Compound & Theory & Remark & Modulus of elasticity [GPa] \\
\hline
amorphous Ti57Si20B23 & ML-r2SCAN & a learned potential made the glass; the modulus is about 15% above a fully relaxed glass's & 174 \\
a-Si53N32O4H11 (at.%, density 2.644 g/cm³) & ML-r²SCAN+rVV10 & a learned potential made the glass & 159 \\